| compound | symmetry | theory | estimated least direct gap [eV] |
|---|---|---|---|
| Ba5 O15 Ti2 Zr3 | Cm, #8 | ML-hybrid DFT (HSE06) | 4.15 |